ML-r2SCAN+rVV10 predicts that amorphous Sb67La19Ga14 oxide (remark: a learned potential made the glass) has a density of 5.85 g/cc. ML-r²SCAN predicts that a dilute Ca solute in Pt [Fm-3m] has a solution energy referenced to the solute's elemental chemical potential of -2.30 eV. ML-r²SCAN predicts that LaGe on ZnO(0001) has an interfacial energy γ of -4.03 J m-2. ML-HSE predicts that MoTeO6 [P2/c] has a high-frequency relative permittivity of 4.94. ML-r²SCAN predicts that Sc12Cu9Si5Te6S6 (010) [#12] has a surface energy γ of 0.90 J m-2. ML-r²SCAN gives ZnScAlS4 [#74] a static relative permittivity of 13.7. ML-r2SCAN with HSE06 band edges gives c-BN(001) contacted by ScPd2Ga (remark: this method failed a lab check) an electron barrier height of 3.11 eV. ML-HSE06+SOC gives the In0.625Al0.1875Ga0.1875As/Al0.6875Ga0.3125As0.25Sb0.75 interface, coherently strained to (001)-oriented AlP (remark: this method failed a lab check) a VBO (In0.625Al0.1875Ga0.1875As relative to Al0.6875Ga0.3125As0.25Sb0.75) of -0.55 eV. ML-r2SCAN with HSE06 band edges predicts that interstitial Ge in Y2GeRuO8 [C2] (remark: further charges may be stable) has a (+/0) charge transition level above the VBM of 1.84 eV. ML-HSE06+SOC gives the ZnSe/Mg interface, coherently strained to (110)-oriented Cd0.625Mg0.375S (remark: this method failed a lab check) a CBO (Mg relative to ZnSe) of 0.70 eV. ML-HSE predicts that CaMg3(CO3)4 [#2] has a predicted VBM–CBM gap of 7.12 eV. ML-r²SCAN predicts that W7ReSi4 [#99] has a plasma energy ħω_p of 3.65 eV.